Machine-learning estimates for known or invented materials (not simulated directly)

ML-r2SCAN+U run on Mg2Mn(PO4)2 in P21/c (remark: without LO-TO splitting) finished: highest phonon wavenumber at q = 0 (without LO–TO splitting) = 1156 cm⁻¹
ML-r²SCAN run on Pa2Mn2BeB14 in Cmmm finished: modulus of elasticity in shear = 202 GPa
ML-r²SCAN run on Mn4B3 in C2/c, B and Mn on each other's sites, charge: 0 finished: energy required to interchange two atoms on nearby lattice sites = 4.1 eV
ML-r²SCAN run on Sr₂CaTl₆Se₆ in Ibam finished: electronic contribution to the dielectric constant = 8
ML-r2SCAN+rVV10 run on tetragonal Ti₄O₅(100) on top of hexagonal Zr₅Al₃C(10-10) (remark: this method failed a lab check) finished: work of interfacial separation = 2.6 J/m²
an ML model of a learned potential run on (SiO₂)₀.₇₀₁(Ta₂O₅)₀.₂₉₉ glass finished: density (d) = 4.3 g/cm3
ML-r²SCAN run on TiGa₅ in P6/mmm finished: bulk modulus B_0 = 86 GPa
ML-r2SCAN+rVV10 run on Au(111) on Si-ended Ti3SiC2(0001) (312 MAX structure) (remark: this method failed a lab check) finished: work of separation (WoS) = 2.6 J/m²